Estimates for ideal, clean interfaces

Cu(100) on top of IrSi(011)
functional: ML-estimated r2SCAN+rVV10
W_sep: 3.09 J/m2

PbS(111) on top of BeO(11-20)
functional: ML-estimated r2SCAN+rVV10
W_sep: 0.32 J/m2